Si0.7Ta0.24Al0.06O1.07N0.68 glass by ML-r2SCAN meta-GGA (remark: a learned potential made the glass) => form. energy -2.09 eV per atom
Si0.515Al0.405Y0.08O1.39N0.25 glass by ML-r2SCAN meta-GGA (remark: a learned potential made the glass) => form. energy -2.74 eV per atom
Ge38Se36Te15Al11 glass by ML-r2SCAN+D3 (remark: a learned potential made the glass) => form. energy -0.22 eV per atom
As43Ge34Se23 glass by ML-r2SCAN+D3 (remark: a learned potential made the glass) => form. energy 0.00 eV per atom
amorphous Al62Sr19Mg19 oxide by ML-r2SCAN meta-GGA (remark: a learned potential made the glass) => form. energy -3.11 eV per atom
amorphous As51Al49 oxide by ML-r2SCAN meta-GGA (remark: a learned potential made the glass) => form. energy -2.50 eV per atom
amorphous Fe40Si37Al12Ta11 oxide by ML-r2SCAN meta-GGA (remark: a learned potential made the glass) => form. energy -2.73 eV per atom
Si0.89In0.11O1.1N0.57 glass by ML-r2SCAN meta-GGA (remark: a learned potential made the glass) => form. energy -2.12 eV per atom
amorphous Al85Y15 oxynitride with 40% N by ML-r2SCAN meta-GGA (remark: a learned potential made the glass) => form. energy -2.41 eV per atom
S83As17 glass by ML-r2SCAN+D3 (remark: a learned potential made the glass) => form. energy 0.02 eV per atom
amorphous Sr75Ti21Ta4 oxynitride with 34% N by ML-r2SCAN meta-GGA (remark: a learned potential made the glass) => form. energy -2.27 eV per atom
Te47Ge22Sb20Si11 glass by ML-r2SCAN+D3 (remark: a learned potential made the glass) => form. energy 0.06 eV per atom
Te67Se15As12Ge6 glass by ML-r2SCAN+D3 (remark: a learned potential made the glass) => form. energy 0.08 eV per atom
amorphous Al49La36Ta10Si5 oxide by ML-r2SCAN meta-GGA (remark: a learned potential made the glass) => form. energy -3.35 eV per atom
Si0.85Sc0.15O1.42N0.33 glass by ML-r2SCAN meta-GGA (remark: a learned potential made the glass) => form. energy -2.59 eV per atom
amorphous Si71Ta16Al13 oxynitride with 20% N by ML-r2SCAN meta-GGA (remark: a learned potential made the glass) => form. energy -2.48 eV per atom
S78Ge13Si9 glass by ML-r2SCAN+D3 (remark: a learned potential made the glass) => form. energy -0.25 eV per atom
Se64Si26Ge10 glass by ML-r2SCAN+D3 (remark: a learned potential made the glass) => form. energy -0.33 eV per atom
Se65Si22Sb13 glass by ML-r2SCAN+D3 (remark: a learned potential made the glass) => form. energy -0.33 eV per atom
S69Sb18Ge9Te4 glass by ML-r2SCAN+D3 (remark: a learned potential made the glass) => form. energy -0.13 eV per atom
Si0.89La0.11O1.27N0.45 glass by ML-r2SCAN meta-GGA (remark: a learned potential made the glass) => form. energy -2.44 eV per atom
amorphous As26Si12Ga6Te28Se28 by ML-r2SCAN+D3 (remark: a learned potential made the glass) => form. energy -0.10 eV per atom
Se69Ge21Si10 glass by ML-r2SCAN+D3 (remark: a learned potential made the glass) => form. energy -0.23 eV per atom
S50Sb28Si22 glass by ML-r2SCAN+D3 (remark: a learned potential made the glass) => form. energy -0.40 eV per atom
amorphous Si58Ti42 oxynitride with 14% N by ML-r2SCAN meta-GGA (remark: a learned potential made the glass) => form. energy -2.65 eV per atom
Te53Ge26Ga21 glass by ML-r2SCAN+D3 (remark: a learned potential made the glass) => form. energy -0.10 eV per atom
amorphous Si54Be46 oxynitride with 13% N by ML-r2SCAN meta-GGA (remark: a learned potential made the glass) => form. energy -2.67 eV per atom
S60Ge17Te12Ga11 glass by ML-r2SCAN+D3 (remark: a learned potential made the glass) => form. energy -0.28 eV per atom
Se47Sb21Si19Ge13 glass by ML-r2SCAN+D3 (remark: a learned potential made the glass) => form. energy -0.16 eV per atom
Se31Ge29Te29Si11 glass by ML-r2SCAN+D3 (remark: a learned potential made the glass) => form. energy -0.10 eV per atom
GeO2-Sc2O3 glass (molar ratio 94.7:5.3) by ML-r2SCAN meta-GGA (remark: a learned potential made the glass) => form. energy -2.21 eV per atom
Si0.49Sr0.27Y0.24O0.94N0.44 glass by ML-r2SCAN meta-GGA (remark: a learned potential made the glass) => form. energy -2.64 eV per atom